According to ML-r²SCAN+rVV10, the (100) face of UO₂F [Cmcm, #63] has a tensile surface stress τ averaged over in-plane directions of 0.8 N/m. According to ML-r2SCAN meta-GGA, Sc₃SiSb [P4/nmm, #129] has a reflectance at a wavelength of 550 nm of 44 %. According to ML-r²SCAN+U, Ni₂SnO₄ [I4₁/amd, #141] (temp. 300 K) has an anharmonic phonon line width in % of frequency (heat-capacity-weighted average) of 1.1. According to ML-HSE06 hybrid DFT, CdTcO₄Cl [C2/m, #12] has an estimated minimum vertical gap between the valence and conduction bands of 3.7 eV. At the ML-r2SCAN meta-GGA level, ZrRhIrIn [I4̄m2, #119] shows a stiffness coefficient c33 of 285 GPa. According to ML-r²SCAN+U, Bi₃MnGa₅O₁₄ [P321, #150] (temp. 300 K) has a coherence contribution to lattice thermal conductivity in percent of 32. According to ML-r2SCAN meta-GGA, C₁₂H₁₆N₂O₄ [P3, #143] has an energy of formation including the spin-orbit interaction of -0.3 eV/atom. At the ML-r²SCAN shifted to the HSE06 gap level, ScZr₃N₅ [C2/m, #12] shows an optical anisotropy Δn in the long-wavelength limit of 0.14. According to ML-r2SCAN meta-GGA, SrHfZrAl₂ [I4̄m2, #119] has an interband part of Im ε(ω) at a photon energy of 0.5 eV of 39. According to ML-r2SCAN meta-GGA, Pr₂Ir₃Si₅ [Ibam, #72] (remark: probably metallic, and in good metals electrons carry most of the heat) has an amorphous limit of the lattice thermal conductivity of 0.9 W/mK. At the ML-r2SCAN meta-GGA level, La₅Al [P6̄2m, #189] shows a reflectance at a wavelength of 550 nm of 72 %. According to ML-r2SCAN meta-GGA, La₃Pd₂Bi [Cmmm, #65] has a reflectance at a wavelength of 450 nm of 44 %. At the ML-r²SCAN and r²SCAN+rVV10 level, La₆PaTl₂In₃S₁₆ [R3m, #160] shows a sub-bandgap reflectance of 0.19. According to ML-r²SCAN+U+rVV10, Cu2Mg(PO4)2 [P1] has a maximum local magnetic moment of 0.7 μ_B. At the ML-HSE06 hybrid DFT level, Mn₃SiO₆ [R3, #146] shows a maximum local magnetic moment of 4 μ_B. At the ML-r²SCAN shifted to the HSE06 gap + spin-orbit coupling level, K₂PbSnBr₆ [R3, #146] shows a refractive index at 589 nm of 2.3. According to ML-r²SCAN with HSE06 band edges, interstitial H in LiLaS2 [P21/c] (in the growth that favours it most) (remark: further charges may be stable) has a formation energy at the VBM for charge state +1 of -0.2 eV. According to ML-r²SCAN+rVV10, La2MgCdSb2Se2 [P21/c] has an estimated minimum vertical gap between the valence and conduction bands of 0.8 eV. At the ML-r²SCAN+rVV10 level, Al₃Ga₉Ir₄S₂₄ [C2/m, #12] shows a stiffness coefficient c12 of 37 GPa. According to ML-r2SCAN meta-GGA, Cs₂RbScNi₂F₁₀ [P1, #1] has an E_CB2 − E_CB1 of 0.1 eV. According to ML-r²SCAN+rVV10, Ca₄SnBi₂ [C2/m, #12] has a stiffness coefficient c33 of 60 GPa. At the ML-r²SCAN+rVV10 level, a-Ge₀.₃₄In₀.₃₅Zn₀.₁₆Al₀.₁₅O₁.₅₉ (remark: a learned potential made the glass) shows an average number of nearest neighbors per cation of 4.9. According to ML-r²SCAN shifted to the HSE06 gap, CsPdGaF₆ [P312, #149] has an estimated absorption edge offset above Eg of 0.04 eV. According to ML-r2SCAN meta-GGA, LaCo₂As₂ [I4/mmm, #139] has a bulk-to-shear modulus ratio of 1.8. According to ML-r²SCAN+rVV10, Fe(110) on N-ended Ta2N(−12−11) (ε-Fe2N structure) (remark: this method failed a lab check) has a work of adhesion (capped at twice the metal surface energy) of 3.8 J/m2. At the ML-r2SCAN meta-GGA level, YAgAu₂Al₂ [P3̄m1, #164] shows a largest principal value of ωp of 6.3 eV. According to ML-r²SCAN + spin-orbit coupling, Ca₂Y₂CdTe₆ [P1̄, #2] has a r²SCAN bandgap including SOC of 1.1 eV. At the ML-r2SCAN meta-GGA level, Mn₂Zn₃Cu₈Ir₂Rh [Cm, #8] shows a resistivity–mean free path product along the best axis of 15 ×10⁻¹⁶ Ω m². According to ML-r2SCAN meta-GGA, Zn₂SiGeIr₂Ru [I4/mmm, #139] has an interband part of Im ε(ω) at a photon energy of 0.75 eV of 18. According to ML-r2SCAN meta-GGA, Zn₇Ag₃Pd₃Rh₃O₁₉ [P3̄m1, #164] (temp. 300 K) has a lattice contribution to the thermal diffusivity of 2.7 mm²/s. According to ML-r2SCAN meta-GGA, Rh₂CuPd₈ [C2/m, #12] has an interband part of Im ε(ω) at a photon energy of 3 eV of 11. At the ML-r²SCAN shifted to the HSE06 gap + spin-orbit coupling level, RbSrIrH₆ [F4̄3m, #216] shows a refractive index at 589 nm of 1.9.